Estimates from a network trained on simulations (not simulated directly)

Compound & Symmetry & Method & Maximum k_t² [%] \\
\hline
tetragonal CuAlGeS4 & No. 82 & ML-r²SCAN & 0.21 \\
rhombohedral Cs3GdLu2O6 & No. 155 & ML-r2SCAN and HSE06 & 0.00 \\
monoclinic Cd3BaHf4O12 & No. 6 & ML-r²SCAN & 0.30 \\
cubic ordered ZnTe0.125S0.875 & No. 216 & ML-r²SCAN & 0.08 \\
Sr4V4O11 & Pm & ML-r2SCAN+U and HSE06 & 2.35 \\
rhombohedral ordered ZnTe0.25S0.75 & No. 160 & ML-r²SCAN & 0.24 \\
monoclinic BaB2O3(OH)2 & No. 4 & ML-r²SCAN & 2.11 \\
monoclinic Ga3TeAsSe4 & No. 5 & ML-r2SCAN+rVV10 and r2SCAN & 1.02 \\
tetragonal Ba2CuSi2O7 & No. 113 & ML-r2SCAN and HSE06 & 0.06 \\
tetragonal Cd2Si3Se8 & No. 81 & ML-r2SCAN+rVV10 and r2SCAN & 0.40 \\
triclinic ordered Zn0.5Mg0.5ScO3 & No. 1 & ML-r2SCAN+U and HSE06 & 4.59 \\
monoclinic Ca4Pt4O11 & No. 6 & ML-r²SCAN & 0.54 \\
monoclinic CaZnV2O7 & No. 5 & ML-r2SCAN and HSE06 & 4.71 \\
monoclinic Bi4O3Se3 & No. 8 & ML-r2SCAN+rVV10 and r2SCAN & 6.78 \\
hexagonal RbMgBe3F9 & No. 188 & ML-r²SCAN & 0.12 \\
orthorhombic Tl2Ga2Sn3O10 & No. 43 & ML-r²SCAN & 1.05 \\
GaGeAsSe & P3m1 & ML-r2SCAN+rVV10 and r2SCAN & 0.28 \\
monoclinic Sr3TiV2O9 & No. 5 & ML-r2SCAN+U and HSE06 & 11.32 \\
orthorhombic TaOBr3 & No. 19 & ML-r²SCAN & 0.21 \\
monoclinic Ba4Mg2Nb4VTe10 & No. 8 & ML-r2SCAN+rVV10 and r2SCAN & 0.54 \\
ZnGeAsP & I212121 & ML-r²SCAN & 0.06 \\
tetragonal ordered SiGa0.5In0.5Se2 & No. 82 & ML-r²SCAN & 0.45 \\
Mg2TeS & P3m1 & ML-r2SCAN+rVV10 and r2SCAN & 4.96 \\
monoclinic Ga3PTe3 & No. 7 & ML-r2SCAN+rVV10 and r2SCAN & 0.71 \\
rhombohedral Bi3TlSe6 & No. 160 & ML-r2SCAN+rVV10 and r2SCAN & 4.42 \\
monoclinic Ag2ZnCO4 & No. 7 & ML-r²SCAN & 2.99 \\
monoclinic LiMg2GaSe4 & No. 8 & ML-r2SCAN+rVV10 and r2SCAN & 2.87 \\
tetragonal SrSeS2 & No. 113 & ML-r2SCAN+rVV10 and r2SCAN & 0.79 \\
Tm3MnGaS7 & P63 & ML-r2SCAN and HSE06 & 6.34 \\
orthorhombic Ga2S3 & No. 44 & ML-r2SCAN+rVV10 and r2SCAN & 1.15 \\
Cd2TeSe & P3m1 & ML-r2SCAN+rVV10 and r2SCAN & 1.01 \\
cubic ordered Mg0.75Hg0.25Te & No. 215 & ML-r2SCAN+rVV10 and r2SCAN & 0.58 \\